Surrogate-model predictions for materials that may not exist.

rhombohedral CaHgO$_{2}$ (R$\bar{3}$m, #166), evaluated at temperature T = 300 K
functional: ML-r2SCAN
lattice contribution to the thermal conductivity: 16.2 W m⁻¹ K⁻¹

CdHgO2 (Pna21), at 300 K
functional: ML-r2SCAN
lattice contribution to the thermal conductivity: 2.58 W m⁻¹ K⁻¹

orthorhombic CuPaSe$_{3}$ (Cmcm, #63), evaluated at temperature T = 300 K
functional: ML-r²SCAN+rVV10
lattice contribution to the thermal conductivity: 2.35 W m⁻¹ K⁻¹

tetragonal Mn$_{2}$Os$_{2}$O$_{7}$ (I4$_{1}$22, #98), evaluated at temperature T = 300 K
functional: ML-r2SCAN
lattice contribution to the thermal conductivity: 4.2 W m⁻¹ K⁻¹

hexagonal AgAuO$_{2}$ (P6$_{3}$/mmc, #194), evaluated at temperature T = 300 K
functional: ML-r2SCAN
lattice contribution to the thermal conductivity: 10.6 W m⁻¹ K⁻¹

orthorhombic Y$_{2}$NiSiO$_{6}$ (Pca2$_{1}$, #29), evaluated at temperature T = 300 K
functional: ML-r²SCAN+U
lattice contribution to the thermal conductivity: 3.8 W m⁻¹ K⁻¹

triclinic PuZrCd$_{2}$Cl$_{12}$ (P$\bar{1}$, #2), evaluated at temperature T = 300 K
functional: ML-r²SCAN+rVV10
lattice contribution to the thermal conductivity: 0.66 W m⁻¹ K⁻¹

orthorhombic AgPtRhO$_{4}$ (Imma, #74), evaluated at temperature T = 300 K
functional: ML-r2SCAN
lattice contribution to the thermal conductivity: 7.0 W m⁻¹ K⁻¹

monoclinic Sr$_{3}$CuIrO$_{6}$ (C2/c, #15), evaluated at temperature T = 300 K
functional: ML-r2SCAN
lattice contribution to the thermal conductivity: 4.5 W m⁻¹ K⁻¹

monoclinic AuScAs$_{2}$O$_{7}$ (C2, #5), evaluated at temperature T = 300 K
functional: ML-r2SCAN
lattice contribution to the thermal conductivity: 1.80 W m⁻¹ K⁻¹

trigonal Ba$_{3}$Ga$_{3}$Ti$_{2}$NbO$_{14}$ (P321, #150), evaluated at temperature T = 300 K
functional: ML-r2SCAN
lattice contribution to the thermal conductivity: 2.75 W m⁻¹ K⁻¹

trigonal BaMgVF$_{6}$ (P$\bar{3}$1c, #163), evaluated at temperature T = 300 K
functional: ML-r²SCAN+U
lattice contribution to the thermal conductivity: 2.20 W m⁻¹ K⁻¹